Estimates, from a fitted model

Columns: ML-estimated bulk modulus K [gigapascals]; ML-estimated formation enthalpy [eV/atom]; ML-estimated melting temperature T_m [K]
Sb2.6Te4.4Mo3 63, -0.26, 1377
PdTe$_{0.12}$Bi$_{0.88}$ 94, -0.34, 965
Ga$_2$CdZn$_3$Se$_7$ 48.3, -0.79, 1311
Fe$_2$Na$_4$RbKS$_5$ 29.1, -1.16, 1063
TbTeI 21.7, -1.60, 1526
CsMo7Se11 43.3, -0.71, 1448
Mg$_2$Sm$_3$Sb$_3$O$_{14}$ (R$\bar{3}$m, No. 166) 165, -2.78, 1971
OsP 263, -0.40, 1958
BeSc$_2$ 69, -0.16, 1520
Ce$_{0.98}$Bi$_{0.02}$Fe$_{1.85}$As$_2$ (I4/mmm, No. 139) 80, -0.74, 1588
Mg$_{0.86}$Zn$_{0.14}$O$_2$H$_2$ 44.4, -1.82, 914
Zr$_3$C 124, -0.60, 2233
FeNb$_6$Ba$_{12}$O$_{26}$ 99, -3.12, 1896
HRu 261, 0.05, 1428
Sb$_{12}$Te 38.5, -0.03, 745
Sr$_{0.081}$Mg$_{0.069}$Al$_{1.9}$Fe$_{2.925}$Ge$_{1.5}$As$_{1.5}$O$_{12}$ 121, -2.12, 1467